At the ML-DFT-HSE06 level, the yttrium gallium nitride YGa$_{3}$N$_{4}$ in P$\bar{1}$, no. 2 shows an estimated band gap of 2.66 eV.
At the ML-r2SCAN+rVV10 level, 51.1ZrO$_{2}$-42.6TiO$_{2}$-6.4Sc$_{2}$O$_{3}$ glass (mol%) (remark: a learned potential made the glass) shows a modulus of elasticity in tension of 133 GPa.
According to ML-DFT-r2SCAN, the (011) surface of AgZnBiTe3 in C2221 has an ionization potential of 5.18 eV.
According to ML-r2SCAN+rVV10, the Ti-terminated tetragonal perovskite-structured PbTiO$_{3}$(100)–RuAl(110) interface (remark: this method failed a lab check) has an interfacial work of separation of 1.73 J m⁻².
At the ML-r2SCAN+rVV10 level, Sb$_{6}$Te$_{5}$Ru$_{3}$Se$_{10}$ in Cm, no. 8 shows a formation energy of -0.27 eV atom⁻¹.
At the ML-r2SCAN+U and HSE06 level, Al2VZnSb2As2O12 in Pmm2 shows a static relative permittivity of 9.7.
According to ML-r2SCAN with HSE06 band edges, PtBi$_{2}$ on top of AlSb(001) (remark: this method failed a lab check) has an n-type barrier height of 1.05 eV.
According to ML-DFT-r2SCAN, the (111) surface plane of cubic double perovskite strontium magnesium tungstate has a γ$_{surf}$ of 1.40 J m⁻².
According to ML-r2SCAN+rVV10, K2LiMnAs2 in Ibam has an estimated band gap of 0.00 eV.
According to ML-DFT-r2SCAN, the (111) surface plane of lead iron oxide PbFe$_{4}$O$_{8}$ in C2/m, no. 12 has an ionization potential of 6.27 eV.
At the ML-DFT-r2SCAN level, zinc dissolved at low concentration in iridium in Fm$\bar{3}$m, no. 225 shows a ΔH$_{sol}$ (elemental solute reference) of -0.20 eV.
At the ML-r2SCAN+rVV10 with HSE06 band edges level, a film of cubic SrF$_{2}$(110) on cubic CoSb$_{3}$(110) shows a ΔE$_{v}$ (SrF$_{2}$ relative to CoSb$_{3}$) of -5.58 eV.
At the ML-r2SCAN with hybrid band edges level, amorphous Mg0.8Nb0.2S1.11N0.12 on 4H-SiC (remark: a learned potential made the glass; this method failed a lab check) shows a conduction band offset (Mg$_{0.8}$Nb$_{0.2}$S$_{1.11}$N$_{0.12}$ minus 4H-SiC) of 0.06 eV.
At the ML-DFT-r2SCAN level, glassy Co$_{94}$Zr$_{6}$ (remark: a learned potential made the glass) shows a density (d) of 8.73 g/cm3.
According to ML-HSE06 + spin-orbit coupling, the ZnO–In$_{0.1875}$Al$_{0.5}$Ga$_{0.3125}$N heterointerface, (0001) orientation, at the in-plane lattice constant of GaN (remark: this method failed a lab check) has a ΔE$_{c}$ (In$_{0.1875}$Al$_{0.5}$Ga$_{0.3125}$N relative to ZnO) of 0.39 eV.
At the ML-DFT-r2SCAN level, Ca2AuP2 in R-3c shows a G of 29.9 GPa.
At the ML-r2SCAN+D3 level, As$_{24}$Ga$_{9}$Ge$_{5}$S$_{47}$Se$_{15}$ glass (remark: a learned potential made the glass) shows an estimated band gap (tail states excluded) of 1.85 eV.
According to ML-r2SCAN+rVV10, RbHgAsCl$_{6}$ in P312, no. 149 has a hole eff. mass of 12.9 m0.
At the ML-r2SCAN with HSE06 band edges level, ScNi$_{2}$Ga on top of CdSe(000$\bar{1}$) (remark: this method failed a lab check) shows an n-type barrier height of -0.14 eV.
At the ML-HSE06 + spin-orbit coupling level, Al0.875Ga0.125As0.625P0.375/In0.0625Al0.625Ga0.3125As0.875Sb0.125 on GaAs(001) (remark: this method failed a lab check) shows a ΔE$_{v}$ (Al$_{0.875}$Ga$_{0.125}$As$_{0.625}$P$_{0.375}$ relative to In$_{0.0625}$Al$_{0.625}$Ga$_{0.3125}$As$_{0.875}$Sb$_{0.125}$) of -0.58 eV.
According to ML-DFT-r2SCAN, the (001) surface plane of K$_{2}$CaMg$_{9}$GeS$_{16}$ in I$\bar{4}$2m, no. 121 has a γ$_{surf}$ of 0.34 J m⁻².
At the ML-r2SCAN with HSE06 band edges level, PtTe$_{2}$ on top of AlN(000$\bar{1}$) (remark: this method failed a lab check) shows an n-type barrier height of 3.37 eV.
At the ML-r2SCAN+rVV10 level, the silver gallium tin oxide AgGaSnO$_{2}$ in P$\bar{3}$m1, no. 164 shows a formation energy of -1.23 eV atom⁻¹.
At the ML-r2SCAN+rVV10 with HSE06 band edges level, a film of trigonal SiO$_{2}$(10$\bar{1}$0) on trigonal BaSb$_{2}$O$_{6}$(10$\bar{1}$1), coincidence cell 2 shows a ΔE$_{v}$ (SiO$_{2}$ relative to BaSb$_{2}$O$_{6}$) of -0.18 eV.
At the ML-DFT-r2SCAN level, amorphous Ta47Sr38S15 oxide (remark: a learned potential made the glass) shows an estimated E$_{gap}$ (incl. tail states) of 3.89 eV.
According to ML-r2SCAN+rVV10, tetragonal WSi$_{2}$(101)/cubic CuI(111)B, coincidence cell 3 (remark: this method failed a lab check) has an interfacial work of separation of 0.94 J m⁻².
According to ML-r2SCAN+rVV10, 48.1Nb$_{2}$O$_{5}$-37GeO$_{2}$-14.8SiO$_{2}$ glass (mol%) (remark: a learned potential made the glass) has a modulus of elasticity in tension of 59 GPa.
According to ML-DD-RSH-CAM, antisite gallium on the calcium sublattice in calcium gallium nitride Ca$_{3}$Ga$_{2}$N$_{4}$ in C2/c, no. 15 (remark: further charges may be stable) has a (+/0) donor level above the valence band of 2.47 eV.
At the ML-r2SCAN+rVV10 level, the thallium magnesium fluoride Tl$_{2}$MgF$_{8}$ in I$\bar{4}$, no. 82 shows a formation energy of -2.48 eV atom⁻¹.
At the ML-DFT-r2SCAN level, CaZn$_{7}$AgO$_{4}$F$_{10}$ in P6$_{3}$/mmc, no. 194 shows a formation energy of -2.28 eV atom⁻¹.
At the ML-DFT-r2SCAN level, the (105) surface plane of Th$_{13}$O$_{14}$Te$_{12}$ in I4/mmm, no. 139 (from the bulk band edges) shows an ionization potential of 4.28 eV.
According to ML-DFT-r2SCAN, the (101) surface plane of titanium nickel ruthenium antimonide Ti$_{2}$NiRuSb$_{2}$ in I$\bar{4}$2d, no. 122 has a γ$_{surf}$ of 1.77 J m⁻².